Estimated by a model fitted to DFT

Compound, Space group, Case, Method, Remark, Result
beta-Si3N4, P63/m, P on N's site next to P on Si's site, ML-HSE06, -, "binding energy ((P(N)-P(Si))^{1-} formed from P(N)^{0} + P(Si)^{1-}, isolated defects minus complex) 1.69 eV"
alpha-aluminum oxide, "R-3c, No. 167", pair made of tin substituting for aluminum and an interstitial beryllium atom, estimated HSE06, -, "binding energy ((Sn(Al)-Be(i))^{1+} formed from Sn(Al)^{1-} + Be(i)^{2+}, isolated defects minus complex) 2.21 eV"
SiC, P63mc, "Nb migration by the vacancy mechanism, 4H, on C's site, paired with a vacancy of C, charge 0", ML-HSE06, -, migration barrier 4.95 eV
diamond-cubic germanium, "Fd-3m, No. 227", pair made of gold at a substitutional site and an interstitial lithium atom, ML-estimated HSE06, -, "binding energy ((Au(Ge)-Li(i))^{2-} formed from Au(Ge)^{2-} + Li(i)^{1+} + e⁻, isolated defects minus complex) 0.82 eV"
zinc-blende cadmium telluride, -, "diffusion of the C(Cd)-V(Cd) complex, neutral charge state", ML-HSE06, -, migration barrier 2.41 eV
alpha-stannous oxide, "P4/nmm, No. 129", pair made of lanthanum substituting for tin and lithium substituting for tin, ML-estimated HSE06, -, "binding energy (Fermi energy at the conduction band edge, isolated defects minus complex) 0.05 eV"
rock-salt tantalum monocarbide, -, diffusion of the Cd(C)-V(C) complex, estimated r²SCAN, -, migration barrier 4.18 eV
monoclinic hafnia, -, pair made of a hafnium monovacancy and an interstitial beryllium atom, surrogate HSE06, -, "binding energy ((V(Hf)-Be(i))^{2+} formed from V(Hf)^{0} + Be(i)^{2+}, isolated defects minus complex) 1.66 eV"
zinc-blende ZnS, -, "Ta(i) migration, 4+ charge state", ML-estimated r²SCAN, -, migration barrier 1.57 eV
hexagonal La2O3, P-3m1, Ga on O's site next to interstitial Mn, estimated HSE06, shallow levels aren't counted, (5+/6+) level relative to the valence band maximum 1.84 eV
C, Fd-3m, Cl on C's site next to Te on C's site, ML-HSE06, shallow levels aren't counted, (2+/3+) level relative to the valence band maximum 0.69 eV
zincite (zinc(II) oxide), -, pair made of copper substituting for zinc and an interstitial manganese atom, estimated HSE06, -, "binding energy ((Cu(Zn)-Mn(i))^{3+} formed from Cu(Zn)^{0} + Mn(i)^{3+}, isolated defects minus complex) 0.6 eV"
zinc-blende SiGe, F-43m, "P on Ge's site next to interstitial Si, an ordered alloy", ML-HSE06, shallow levels aren't counted, (0/1+) level's depth below the conduction band minimum 0.3 eV
zinc-blende gallium(III) arsenide, -, pair made of a gallium-on-arsenic antisite defect and an interstitial chlorine atom, ML-predicted HSE06, shallow levels aren't counted, (1-/0) level relative to the valence band maximum 0.5 eV
orthorhombic disilicon dinitride oxide, -, "Cu(i) migration, 1- charge state", ML-estimated HSE06, -, migration barrier 0.41 eV
rock-salt magnesia, -, "Cu(i) migration, neutral charge state", ML-r²SCAN, -, migration barrier 0.3 eV
zinc-blende gallium antimonide, "F-43m, No. 216", pair made of lithium substituting for gallium and a gallium monovacancy, surrogate HSE06, shallow levels aren't counted, (4-/3-) level relative to the valence band maximum 0.75 eV
c-silicon, -, pair made of boron at a substitutional site and palladium at a substitutional site, ML-predicted HSE06, -, "binding energy (Fermi energy at the valence band edge, isolated defects minus complex) 0.71 eV"
beta-gallium(III) oxide, "C2/m, No. 12", pair made of magnesium substituting for gallium and an interstitial potassium atom, estimated HSE06, shallow levels aren't counted, (0/1+) level's depth below the conduction band minimum 3.72 eV
cubic scandia, "Ia-3, No. 206", pair made of lithium substituting for scandium and tantalum substituting for scandium, ML-predicted HSE06, -, "binding energy (neutral defects, isolated defects minus complex) 8.25 eV"
zinc-blende aluminum arsenide, -, "diffusion of the I(As)-V(As) complex, 3+ charge state", ML-r²SCAN, -, migration barrier 2.58 eV
rhombohedral LAO, "R-3c, No. 167", pair made of zinc substituting for lanthanum and an interstitial potassium atom, ML-HSE06, shallow levels aren't counted, (2-/0) level relative to the valence band maximum 4.85 eV
monoclinic zirconium dioxide, "P21/c, No. 14", pair made of hafnium substituting for zirconium and an interstitial potassium atom, ML-estimated HSE06, shallow levels aren't counted, (1-/1+) level relative to the valence band maximum 5.09 eV
HZO, "Pc, No. 7", "pair made of iron substituting for hafnium and silicon substituting for hafnium, ordered arrangement of the alloy atoms", surrogate HSE06, shallow levels aren't counted, (1+/2+) level relative to the valence band maximum 0.64 eV
zircon (ZrSiO4), -, pair made of beryllium substituting for silicon and sodium substituting for zirconium, estimated HSE06, -, "binding energy ((Be(Si)-Na(Zr))^{1-} formed from Be(Si)^{0} + Na(Zr)^{1-}, isolated defects minus complex) 1.19 eV"
GeO2, P42/mnm, "Sr migration by the vacancy mechanism, rutile, on Ge's site, paired with a vacancy of Ge, charge -6", ML-estimated r²SCAN, -, migration barrier 2.62 eV
anatase TiO2, I41/amd, C on O's site next to interstitial F, estimated HSE06, -, "binding energy ((C(O)-F(i))^{1+} formed from C(O)^{2+} + F(i)^{1-}, isolated defects minus complex) 1.01 eV"
wurtzite aluminum nitride, "P63mc, No. 186", pair made of silicon substituting for aluminum and tellurium substituting for nitrogen, ML-estimated HSE06, shallow levels aren't counted, (1+/2+) level relative to the valence band maximum 4.25 eV
c-indium(III) oxide, -, pair made of silver substituting for indium and germanium substituting for indium, ML-estimated HSE06, -, "binding energy (Fermi energy at the conduction band edge, isolated defects minus complex) 0.91 eV"
alpha-quartz SiO2, P3221, K on Si's site next to interstitial H, estimated HSE06, shallow levels aren't counted, (2-/1-) level relative to the valence band maximum 3.5 eV
zinc-blende indium(III) phosphide, "F-43m, No. 216", pair made of hafnium substituting for indium and a phosphorus monovacancy, surrogate HSE06, shallow levels aren't counted, (0/2+) level relative to the valence band maximum 0.73 eV
rutile stannic oxide, -, pair made of rhenium substituting for tin and an interstitial hydrogen atom, ML-estimated HSE06, -, "binding energy (Fermi energy at mid-gap, isolated defects minus complex) -0.91 eV"